Output of a DFT surrogate (not simulated directly):

compound	method	remark	work of separation [J/m²]
NaI (110) on a BaZnOS (010) substrate	ML-r²SCAN+rVV10	this method failed a lab check	0.4
Hf (0001) on a cubic C (111) substrate	ML-r²SCAN+rVV10	this method failed a lab check	6.9
YPd3 (100) on a PtSn2 (111) substrate	ML-r²SCAN+rVV10	this method failed a lab check	2.5
TiRu (110) on a MnPS3 (001) substrate	ML-r²SCAN+rVV10	this method failed a lab check	2.0